These calculated values have been blurred a little, so none is exact

crystal & symmetry & system & functional & remark & result \\
\hline
magnesium oxide & - & Mg-site vacancy & approximate HSE06 & - & (2+/+) double donor level below the conduction band 6.06 eV \\
alpha-alumina & R$\bar{3}$c & defect pair of interstitial H and C substituting for Al & approximate HSE06 & C_Al–H_i(-2) has rearranged away from the named sites & (0/2−) transition level below the conduction band 2.2 eV \\
β-gallium oxide & C2/m & defect pair of C substituting for O and C substituting for O & approximate HSE06 & - & (−/2−) double acceptor level below the conduction band 0.83 eV \\
gallium arsenide & - & defect pair of N substituting for As and Cu substituting for Ga & approximate HSE06 & - & (−/2−) double acceptor level below the conduction band 0.56 eV \\
2H-MoS2 & P63/mmc & W on Mo's site next to a vacancy of Mo & approximate HSE06 & W_Mo–v_Mo(-3) may not be converged & (2−/3−) triple acceptor level below the conduction band 0.09 eV \\
bixbyite indium oxide & Ia$\bar{3}$ & In-site vacancy & approximate HSE06 & - & (0/3−) transition level below the conduction band 0.06 eV \\
4H-silicon carbide & P6$_{3}$mc & defect pair of Sc substituting for Si and Mg substituting for Si & approximate HSE06 & - & (+/0) donor level below the conduction band 3.16 eV \\
silicon & - & defect pair of a Zn substitutional and a P substitutional & approximate HSE06 & - & (0/−) acceptor level below the conduction band 0.71 eV \\
sinoite (disilicon dinitride oxide) & - & defect pair of an O-site vacancy and N on the O site & approximate HSE06 & - & (+/0) donor level below the conduction band 4.66 eV \\
β-silicon nitride & - & defect pair of a N-site vacancy and O substituting for N & approximate HSE06 & O_N–v_N(-2) has rearranged away from the named sites; the host may rearrange around O_N–v_N(-3) & (2−/3−) triple acceptor level below the conduction band 0.6 eV \\
indium phosphide & - & defect pair of an In-site vacancy and P on the In site & approximate HSE06 & P_In–v_In can rearrange into a lower defect & (0/−) acceptor level below the conduction band 0.96 eV \\
aluminum nitride & - & defect pair of interstitial H and O substituting for N & approximate HSE06 & at or just beyond a band edge in HSE06 & (0/2−) transition level below the conduction band 0.12 eV \\